ML-r2SCAN+rVV10 with HSE06 band edges predicts that monolayer BiOBr on NbS2 (remark: this method failed a lab check) has a Schottky barrier to the conduction band of 1.4 eV.
ML-r2SCAN+rVV10 with HSE06 band edges gives monolayer α-In2Se3 (octahedral In down) on RuO2(110) (remark: this method failed a lab check) a Schottky barrier to the conduction band of 0.1 eV.
ML-r2SCAN+rVV10 with HSE06 band edges predicts that monolayer InSe on Cu(100) (remark: this method failed a lab check) has a Schottky barrier to the conduction band of 0.2 eV.
ML-r2SCAN+rVV10 with HSE06 band edges gives an In(101) contact to 1L-MoSSe (S side down) (remark: this method failed a lab check) a Schottky barrier to the conduction band of 0.2 eV.
ML-r2SCAN+rVV10 with HSE06 band edges predicts that a Ru(10-11) contact to 1L-ZrS3 (remark: this method failed a lab check) has a Schottky barrier to the conduction band of 0.1 eV.
ML-r2SCAN+rVV10 with HSE06 band edges predicts that an Ir(100) contact to 1L-ZrSe2 (remark: this method failed a lab check) has a Schottky barrier to the conduction band of 0.5 eV.
ML-r2SCAN+rVV10 with HSE06 band edges predicts that a NbS2 contact to 1L-MoSSe (S side down) (remark: this method failed a lab check) has a Schottky barrier to the conduction band of 1.5 eV.
ML-r2SCAN+rVV10 with HSE06 band edges predicts that a Ru(10-10) contact to 1L-InSe (remark: this method failed a lab check) has a Schottky barrier to the conduction band of 1.0 eV.